ML estimates for known or invented materials (not simulated directly).

ML-r2SCAN meta-GGA gives orthorhombic magnesium zirconate (space group Pnma, no. 62) an electronic band gap at the r2SCAN level without SOC of 4.65 eV.

ML-r2SCAN meta-GGA predicts that Sr2ZnAs2 (space group Cmc21) (at 300 K) has a median mean free path of heat-carrying phonons of 15.3 nm.

ML-r2SCAN meta-GGA predicts that cubic ZrGa₃Ni (space group Pm3̄m, no. 221) has an imaginary part of the interband dielectric function at 5 eV of 12.4.

ML-r2SCAN+rVV10 gives monoclinic PdVSe₄ (space group C2/m, no. 12) an elastic constant C11 of 42 GPa.

ML-r2SCAN meta-GGA gives tetragonal Be₂SiS₄ (space group I4̄2m, no. 121) (temperature: 300 K) a thermal-conductivity-weighted median phonon lifetime of 26.5 ps.

ML-r2SCAN+rVV10 gives monoclinic Gd₄Ga₄Br₅ (space group C2/m, no. 12) an imaginary part of the interband dielectric function at 0.5 eV of 7.3.

ML-r2SCAN meta-GGA predicts that tetragonal NdMg₂Ge₄MoN₄ (space group P4/mmm, no. 123) has a lowest free-carrier plasma energy of 1.12 eV.

ML-r2SCAN+rVV10 gives the (010) surface of Sr3Si2Sb4 (space group C2/c) a predicted Eg(surface) of 0.68 eV.

ML-r2SCAN meta-GGA predicts that orthorhombic CaCuGe₄ (space group Cmcm, no. 63) has a lowest principal unscreened plasma frequency of 4.05 eV.

ML-r2SCAN meta-GGA predicts that hexagonal V₃GaN₂ (space group P6₃/mmc, no. 194) has an elastic modulus of 317 GPa.

ML-r2SCAN meta-GGA gives Sc2Ag3Pt3 (space group Pmmm) a maximum ρλ over the transport axes of 23.8 ×10⁻¹⁶ Ω m².

ML-r2SCAN meta-GGA predicts that tetragonal Ga₆Co₂Bi₂Ru₆Pt (space group P4/nmm, no. 129) has an absorption cross section per particle volume (C_abs/V) for a small sphere immersed in water, 700 to 1350 nm of 5.27 μm²/μm³.